Estimates for ideal, clean interfaces

interface between La(001) and C49-structured TiSi₂(010) | ML-predicted r2SCAN+rVV10 (remark: this method has passed no lab check, and failed one on pairs that react) | work of separation 2.6 J/m²
Mg(0001) (P6₃/mmc)/ThRh₃(111) (Pm3̄m) | ML-predicted r2SCAN+rVV10 | work of separation 2.7 J/m²
Cmcm YGe3(010) on P-3m1 CaCd2As2(10-11) | ML-predicted r2SCAN+rVV10 (remark: this method failed a lab check: work of separation) | work of separation 1.1 J/m²
LaSn₃(110) (Pm3̄m)/Ni₂Si(100) (Pnma) | ML-predicted r2SCAN+rVV10 | work of separation 2.6 J/m²